Surrogate-model predictions

ML-estimated DFT-HSE06 run on Ga1 N1, K_i-C_N finished: binding energy of the complex (positive if bound) for C_N^{×} + K_i^{•} → (C_N–K_i)^{•} = 0.26 eV
ML-DFT-HSE06 run on zinc-blende GaP (space group F-43m), Fe on Ga's site next to Se on P's site finished: binding energy of the complex (positive if bound) for neutral pair from neutral constituents = 2.11 eV
ML-estimated DFT-HSE06 run on 4H-SiC, Na_i-B_Si finished: binding energy of the complex (positive if bound) for neutral pair from neutral constituents = 3.77 eV
ML-estimated DFT-HSE06 run on monoclinic HfO2, Sr_Hf-Ba_Hf finished: binding energy of the complex (positive if bound) for Ba_Hf^{×} + Sr_Hf^{×} → (Ba_Hf–Sr_Hf)^{×} = 1.71 eV
estimated DFT-HSE06 run on rhombohedral LaAlO3 (space group R-3c), Hf on Al's site next to Ni on La's site finished: binding energy of the complex (positive if bound) for Hf_Al^{•} + Ni_La′′ → (Hf_Al–Ni_La)′ = 0.71 eV
ML-predicted DFT-HSE06 run on bixbyite In2O3 (space group Ia-3, #206), Co_i-S_O finished: binding energy of the complex (positive if bound) for S_O^{×} + Co_i^{••} → (S_O–Co_i)^{••} = 0.09 eV
surrogate DFT-HSE06 run on Si, H_i-Cl_i finished: binding energy of the complex (positive if bound) for neutral pair from neutral constituents = 2.15 eV
ML-predicted DFT-HSE06 run on argutite (GeO2), Si_O-Be_Ge finished: binding energy of the complex (positive if bound) for neutral pair from neutral constituents = 4.84 eV
ML-predicted DFT-HSE06 run on zincblende SiGe, P_Ge-N_Si, an ordered alloy finished: binding energy of the complex (positive if bound) for neutral pair from neutral constituents = 1.53 eV
ML-predicted DFT-HSE06 run on Al1 N1, W_Al-Cl_N finished: binding energy of the complex (positive if bound) for Cl_N^{×} + W_Al′′ → (Cl_N–W_Al)′′ = 2.4 eV
surrogate DFT-HSE06 run on beta-Ga2O3, defect pair of vanadium in an interstitial position and Cu substituting for Ga finished: binding energy of the complex (positive if bound) for neutral pair from neutral constituents = 5.04 eV
ML-estimated DFT-HSE06 run on monoclinic ZrO2, W_Zr-In_Zr finished: binding energy of the complex (positive if bound) for Fermi level at the host's own trapped hole's level = 0.01 eV